# Values estimated by a neural network for known or invented materials (not calculations)

Task: estimate the ML-HSE06 + spin-orbit coupling result for the Ga0.125In0.875As/Ga0.625Al0.375Sb heterojunction grown on In0.125Al0.875Sb(001) (remark: this method failed a lab check).
Answer: E_c(Al0.375Ga0.625Sb) - E_c(In0.875Ga0.125As) 1.2 eV

Task: estimate the ML-HSE06 + spin-orbit coupling result for the ZnS/Hg0.4375Zn0.5625S heterojunction grown on GaP(110) (remark: this method failed a lab check).
Answer: E_c(Zn0.5625Hg0.4375S) - E_c(ZnS) -1.0 eV

Q: What does ML-HSE06 + spin-orbit coupling give for the Ga0.6875In0.3125P/Zn0.125Cd0.5Mg0.375S0.9375Se0.0625 heterojunction grown on InP(001) (remark: this method failed a lab check)?
A: The E_c(Zn0.125Cd0.5Mg0.375S0.9375Se0.0625) - E_c(In0.3125Ga0.6875P) is 0.0 eV.

Task: estimate the ML-HSE06 + spin-orbit coupling result for the InP0.3125As0.6875/Ga0.25In0.75As heterojunction grown on InAs(001) (remark: this method failed a lab check).
Answer: E_c(In0.75Ga0.25As) - E_c(InAs0.6875P0.3125) -0.1 eV

Task: estimate the ML-HSE06 + spin-orbit coupling result for the AlSb/In0.25Al0.25Ga0.5Sb heterojunction grown on InAs(001) (remark: this method failed a lab check).
Answer: E_c(In0.25Al0.25Ga0.5Sb) - E_c(AlSb) -0.2 eV

Task: estimate the ML-HSE06 + spin-orbit coupling result for the Cd0.125Zn0.875Se/Cd0.625Zn0.375S heterojunction grown on Ge(110) (remark: this method failed a lab check).
Answer: E_c(Zn0.375Cd0.625S) - E_c(Zn0.875Cd0.125Se) -0.4 eV

Task: estimate the ML-HSE06 + spin-orbit coupling result for AlAs0.875Sb0.125/AlSb on InP(110) (remark: this method failed a lab check).
Answer: E_c(AlSb) - E_c(AlAs0.875Sb0.125) 0.0 eV

Q: What does ML-HSE06 + spin-orbit coupling give for the Ge0.75Si0.25/Ge0.5625Si0.4375 heterojunction grown on Si0.5Ge0.5(001) (remark: this method failed a lab check)?
A: The E_c(Si0.4375Ge0.5625) - E_c(Si0.25Ge0.75) is -0.1 eV.